According to ML-r²SCAN with hybrid band edges, amorphous Nd0.7Sn0.3O1.65 on 4H-SiC (remark: a learned potential made the glass; this method failed a lab check; 4f levels left out) has a conduction band discontinuity (barrier for electrons) of -0.6 eV.
At the ML-r²SCAN with hybrid band edges level, amorphous Hf0.9Sc0.1O1.95 on 4H-SiC (remark: a learned potential made the glass; this method failed a lab check) shows a conduction band discontinuity (barrier for electrons) of 0.9 eV.